Estimates, from a fitted model

For each compound: ML-estimated elastic constant C11 [GPa]; ML-estimated thermal conductivity κ [W/(m K)]; ML-estimated bulk modulus [GPa]; ML-estimated polycrystalline Young's modulus [GPa]; ML-estimated average atomic volume [Å³]
LaRu<sub>4</sub>Mg<sub>12</sub> [Im-3, no. 204], 112 9.6 68 92 19.88
CeSi<sub>2</sub>Ti<sub>3</sub>, 177 5.6 100 151 18.49
PSnO<sub>4</sub>, 97 3.50 41 67 13.71
Ge12PrRu4, 218 2.96 130 171 17.19
YbNO<sub>4</sub> [I4<sub>1</sub>/amd, no. 141], 145 3.40 80 86 11.88
HoMn<sub>4</sub>Cr<sub>2</sub>Ge<sub>6</sub>, 257 2.66 130 222 14.63
HoB2NRh2, 324 16.9 230 196 11.92
Ti<sub>0.3</sub>P<sub>0.7</sub>, 258 10.3 140 223 14.67